Machine-learning estimates

With ML-r2SCAN+U, we obtain for rhombohedral Ir6Ni5O24Te in R3 a maximum sphere-projected spin moment of 1.63 Bohr magnetons. Calculations on tetragonal Co8La3P8Y in P4/mmm with ML-r2SCAN meta-GGA yield a maximum sphere-projected spin moment of 0.85 Bohr magnetons. With ML-r2SCAN meta-GGA, we obtain for tetragonal Ag4Au4Mn in I4/mmm a maximum sphere-projected spin moment of 4.31 Bohr magnetons. Calculations on trigonal Br8CoLi6 in P-3m1 with ML-r2SCAN+U yield a maximum sphere-projected spin moment of 2.76 Bohr magnetons. With ML-r2SCAN+rVV10, we obtain for tetragonal ordered CuS0.5Se0.5 in P4mm a maximum sphere-projected spin moment of 0.28 Bohr magnetons. With ML-r2SCAN meta-GGA, we obtain for tetragonal CoGa2Sn in P4/mmm a maximum sphere-projected spin moment of 0.79 Bohr magnetons. Calculations on orthorhombic Ir2MgY2 in Immm with ML-r2SCAN meta-GGA yield a maximum sphere-projected spin moment of 0.16 Bohr magnetons. Calculations on monoclinic CoO4Sb in P2/m with ML-r2SCAN+U+rVV10 yield a maximum sphere-projected spin moment of 2.78 Bohr magnetons. With ML-r2SCAN meta-GGA, we obtain for tetragonal AlCo2Sc5 in I4/mcm a maximum sphere-projected spin moment of 0.86 Bohr magnetons. With ML-r2SCAN+U, we obtain for cubic CdGd2O4 in Fd-3m a maximum sphere-projected spin moment of 6.84 Bohr magnetons. With ML-r2SCAN meta-GGA, we obtain for orthorhombic Ge6MoZr2 in C222 a maximum sphere-projected spin moment of 0.42 Bohr magnetons. With ML-r2SCAN+U, we obtain for Cs8U11MoN24O12 in C2/c a maximum sphere-projected spin moment of 0.88 Bohr magnetons. With ML-r2SCAN+rVV10, we obtain for monoclinic Cu2K2Te4U in C2/m a maximum sphere-projected spin moment of 2.18 Bohr magnetons. With ML-r2SCAN meta-GGA, we obtain for monoclinic CrRh9Ru7Si in Pm a maximum sphere-projected spin moment of 2.38 Bohr magnetons. With ML-r2SCAN+U, we obtain for NiPdSnO6 in P42nm a maximum sphere-projected spin moment of 1.33 Bohr magnetons. With ML-r2SCAN meta-GGA, we obtain for orthorhombic GaMn2Zn in Pmm2 a maximum sphere-projected spin moment of 3.72 Bohr magnetons. With ML-r2SCAN meta-GGA, we obtain for tetragonal AlCr in P4/nmm a maximum sphere-projected spin moment of 2.17 Bohr magnetons. With ML-r2SCAN+U+rVV10, we obtain for monoclinic CeCl8Mg2 in C2/m a maximum sphere-projected spin moment of 0.95 Bohr magnetons. With ML-r2SCAN+U, we obtain for triclinic CoF6In in P-1 a maximum sphere-projected spin moment of 3.16 Bohr magnetons. Calculations on Ru5Ga3 in Cmmm with ML-r2SCAN meta-GGA yield a maximum sphere-projected spin moment of 0.52 Bohr magnetons. Calculations on cubic MnNi2Te4 in Fd-3m with ML-r2SCAN meta-GGA yield a maximum sphere-projected spin moment of 4.01 Bohr magnetons. With ML-r2SCAN+rVV10, we obtain for Fe16Bi7AsSe8 in P-1 a maximum sphere-projected spin moment of 2.98 Bohr magnetons. With ML-r2SCAN meta-GGA, we obtain for orthorhombic MnSc6Zn5 in Immm a maximum sphere-projected spin moment of 3.86 Bohr magnetons. With ML-r2SCAN meta-GGA, we obtain for orthorhombic Ga5Ir6Nb in Cmmm a maximum sphere-projected spin moment of 0.45 Bohr magnetons. With ML-r2SCAN+rVV10, we obtain for Mn2FeTe6 in C2/m a maximum sphere-projected spin moment of 3.57 Bohr magnetons. Calculations on TaNb3Ir4 in Pmma with ML-r2SCAN meta-GGA yield a maximum sphere-projected spin moment of 0.39 Bohr magnetons. Calculations on monoclinic FeSSc4 in C2/c with ML-r2SCAN meta-GGA yield a maximum sphere-projected spin moment of 1.95 Bohr magnetons. Calculations on C16H28N6O16U2 in P-1 with ML-r2SCAN+rVV10 yield a maximum sphere-projected spin moment of 0.78 Bohr magnetons. With ML-r2SCAN meta-GGA, we obtain for trigonal BaO6TeV in P-31c a maximum sphere-projected spin moment of 0.73 Bohr magnetons. With ML-r2SCAN meta-GGA, we obtain for tetragonal Cu9Nb10Ni2Pd11Te4 in P4/mmm a maximum sphere-projected spin moment of 0.57 Bohr magnetons. With ML-r2SCAN meta-GGA, we obtain for CrPd6Te in P63cm a maximum sphere-projected spin moment of 3.40 Bohr magnetons. With ML-r2SCAN meta-GGA, we obtain for tetragonal BiFeGe2La in I-4m2 a maximum sphere-projected spin moment of 2.70 Bohr magnetons.